Values estimated by a neural network (not simulated directly):

[ML-r²SCAN] FeTaWB amorphous alloy (atomic ratio Fe:Ta:W:B = 80:5:3:12) (remark: a learned potential made the glass): mass density = 8.72 g/cm^3
[ML-r²SCAN] CoSiB amorphous alloy (atomic ratio Co:Si:B = 66:11:23) (remark: a learned potential made the glass): mass density = 7.73 g/cm^3
[ML-r²SCAN+rVV10] a-Ta–Ti–Sr–O (21 at.% Ta, 7.6 at.% Ti, 1.8 at.% Sr and 69.6 at.% O) (remark: a learned potential made the glass): mass density = 6.72 g/cm^3
[ML-r²SCAN+rVV10] a-Ti–Ge–Al–O (21.1 at.% Ti, 8.5 at.% Ge, 4.4 at.% Al and 65.9 at.% O) (remark: a learned potential made the glass): mass density = 3.89 g/cm^3
[ML-r²SCAN] CoNiFeB amorphous alloy (atomic ratio Co:Ni:Fe:B = 37:34:17:12) (remark: a learned potential made the glass): mass density = 8.38 g/cm^3
[ML-r²SCAN+rVV10] amorphous Si57Mg31Te12 oxynitride with 46% N (remark: a learned potential made the glass): mass density = 3.33 g/cm^3
[ML-r²SCAN+rVV10] amorphous S69Sn19Zn12 oxide (remark: a learned potential made the glass): mass density = 3.58 g/cm^3
[ML-r²SCAN+rVV10] a-Si–Y–O–N (33.7 at.% Si, 5.9 at.% Y, 28.4 at.% O and 32 at.% N) (remark: a learned potential made the glass): mass density = 3.21 g/cm^3